These calculated values have been blurred a little, so none is exact

Formula; Symmetry; Case; Theory; Remark; Result
polar orthorhombic HfO2; -; Al_Hf-V_O complex; approximate HSE06; -; reaction energy gain for Al_Hf(-1) + v_O(+2) → Al_Hf–v_O(+1) 1.31 eV
crystalline InGaZnO4, with Ga and Zn ordered in rows; -; aluminum on the gallium site paired with an extra, interstitial fluorine atom; approximate HSE06; "Al_Ga–F_i can rearrange into a lower defect; F_i can rearrange into a lower defect"; pair binding energy at total charge +2 0.3 eV
cuprite (Cu2O); -; substitutional N on the O sublattice next to a vacancy on the O site; approximate HSE06; -; Fermi-level-dependent binding energy at the conduction band's bottom 0.43 eV
wurtzite AlN; P63mc; carbon substituting for nitrogen paired with oxygen replacing a nitrogen atom; approximate HSE06; -; E_B (neutral) 4.46 eV